Estimates, from a fitted model

For each compound: ML-estimated energy gap [electronvolts]; ML-estimated microhardness [GPa]; ML-estimated enthalpy of formation [eV/atom]; ML-estimated bulk modulus [GPa]; ML-estimated ion-clamped dielectric constant
Mg0.53Zn0.47O | 4.65, 6.5, -2.48, 138, 3.22
WSr3O5F2 | 3.94, 4.50, -3.24, 79, 3.24
In0.46Ga1.54HgSe4 (I-4) | 1.85, 2.03, -0.60, 39.2, 7.4
MgSn0.94Co0.06Sb2 | 0.60, 2.27, -0.20, 45.2, 13.2
Ga2SrSiS6 | 3.64, 5.00, -1.27, 45.9, 5.1
Eu3Sb3.98Sn0.02S9 | 1.25, 1.31, -1.12, 37.8, 8.4
SmCuCaS3 | 2.36, 2.83, -1.88, 64, 6.1
ZrTe0.6S1.4 | 0.83, 1.82, -1.56, 36.6, 9.7
barium gallate | 4.99, 5.9, -2.59, 82, 3.09
Nb2Rb3PSe11 | 1.54, 1.22, -0.84, 17.4, 5.8
AgYS2 | 2.59, 1.78, -1.57, 61, 6.1
Ni3Cr4Cs6S12 | 1.11, 2.13, -1.03, 21.8, 4.94
Cs0.04Rb1.96Se2 | 1.93, 0.68, -1.09, 15.8, 3.40
Sr2Ni0.65Zn0.35TeO6 | 3.82, 7.2, -2.28, 139, 3.74
FeGa2.74Al0.26 | 0.39, 6.5, -0.21, 101, 19.9
Zn2.7Cd0.3P2 | 1.24, 3.82, -0.34, 72, 11.3